Estimates, from a fitted model

For each compound: ML-estimated forbidden gap [electron volts]; ML-estimated mean atomic volume [Å³ per atom]; ML-estimated characteristic Debye temperature [K]; ML-estimated melting temperature T_m [kelvins]; ML-estimated bulk modulus [GPa]
Na₆Sn₂Se₀.₇S₆.₃ = 2.6, 25, 240, 1010, 25.0
YVSb = 0.27, 22, 291, 1976, 82
Na₀.₉Li₀.₁VO₃ = 2.9, 13.8, 375, 860, 37.1
Ba₂MoO₅ = 3.5, 15.9, 313, 1698, 64
La0.95Ca0.05CuSeO = 2.8, 18.1, 281, 1736, 80
Sr₃SbAs = 1.2, 34, 229, 1660, 36.0
Cd₂ZnO₂Cl₂ (space group I4/mmm) = 3.3, 16.9, 254, 1147, 70
Ag₅InS₄ = 1.3, 21, 172, 1097, 51